Estimates from a network trained on simulations for materials that may not exist (not simulated directly)

According to ML-hybrid DFT (HSE06), In4Ga4GeSiTe8 (space group P-4, #81) has a predicted E_gap of 1.3 eV.
According to ML-hybrid DFT (HSE06), NiMn2Se5 (space group Cmcm, #63) has a predicted E_gap of 0.0 eV.
At the ML-hybrid DFT (HSE06) level, ZrMnAs2O9 (space group P21/c, #14) shows a predicted E_gap of 3.5 eV.
At the ML-hybrid DFT (HSE06) level, Li2GdSiN3 (space group C2/m) shows a predicted E_gap of 3.4 eV.